Estimated by a model fitted to DFT

Formula	Symmetry	System	Functional	Migration barrier [eV]
boron arsenide	F-43m	B-vacancy-assisted migration of B-site Ge, zinc-blende, net charge 0	ML-estimated HSE	4.01
gallium oxide	C2/m	migration of the Bi interstitial, β-phase, net charge +5	estimated r²SCAN	1.87